crystal & space group & functional & density ρ [g/cm3] \\
\hline
Cu2 In2 Mg2 Rh1 Zn3 & P$\bar{4}$m2 & ML-DFT (r2SCAN) & 7.16 \\
Mg2 Ni2 P1 & Pmmn & ML-DFT (r2SCAN) & 4.55 \\